* RbCuGa(PO4)2 in P3: ML-r²SCAN sound velocity vT (shear mode) 2.8 km s⁻¹
* TaAu2Co in Fm-3m: ML-r²SCAN sound velocity vT (shear mode) 1.6 km s⁻¹
* WVB2 in Amm2: ML-r²SCAN sound velocity vT (shear mode) 4.6 km s⁻¹
* Al2OTe2 in P312: ML-r²SCAN sound velocity vT (shear mode) 2.0 km s⁻¹
* PtBeTeO6 in P-31c: ML-r²SCAN sound velocity vT (shear mode) 3.6 km s⁻¹
* Sc2OS2 in C2/m: ML-r²SCAN sound velocity vT (shear mode) 3.8 km s⁻¹
* CrCu2Se3 in P21/m: ML-r2SCAN+rVV10 sound velocity vT (shear mode) 1.8 km s⁻¹
* Co2Mn5Ca3O17 in Pmm2: ML-r2SCAN+U sound velocity vT (shear mode) 4.0 km s⁻¹
* Zr2MoIn in P4/mmm: ML-r²SCAN sound velocity vT (shear mode) 2.5 km s⁻¹
* MoMg2Te6 in C2/m: ML-r2SCAN+rVV10 sound velocity vT (shear mode) 1.6 km s⁻¹
* HfCuNS in R-3m: ML-r²SCAN sound velocity vT (shear mode) 2.7 km s⁻¹
* C12H10Br3N2Sb in P-1: ML-r2SCAN+rVV10 sound velocity vT (shear mode) 1.6 km s⁻¹
* In2Au4ZnLa in R-3m: ML-r²SCAN sound velocity vT (shear mode) 1.3 km s⁻¹
* InV3N2 in P63/mmc: ML-r²SCAN sound velocity vT (shear mode) 4.0 km s⁻¹
* Mg2AlPtN3 in P21: ML-r²SCAN sound velocity vT (shear mode) 3.3 km s⁻¹
* TaAgTe4 in C2/m: ML-r2SCAN+rVV10 sound velocity vT (shear mode) 1.6 km s⁻¹
* AlIrV2 in F-43m: ML-r²SCAN sound velocity vT (shear mode) 3.2 km s⁻¹
* Pd12Ga5Al2Ca6 in Pnnm: ML-r²SCAN sound velocity vT (shear mode) 2.3 km s⁻¹
* IrNi5Cu5Al in P-3m1: ML-r²SCAN sound velocity vT (shear mode) 2.8 km s⁻¹
* HfBe6Ga6 in Immm: ML-r²SCAN sound velocity vT (shear mode) 3.4 km s⁻¹
* NiZnZr2P2O12 in P-31c: ML-r2SCAN+U sound velocity vT (shear mode) 3.7 km s⁻¹
* Mo4Fe5 in P-3m1: ML-r²SCAN sound velocity vT (shear mode) 3.0 km s⁻¹
* LaZrBi in P4/nmm: ML-r2SCAN+rVV10 sound velocity vT (shear mode) 2.0 km s⁻¹
* Na5La4Si4O16F in I-4: ML-r²SCAN sound velocity vT (shear mode) 3.0 km s⁻¹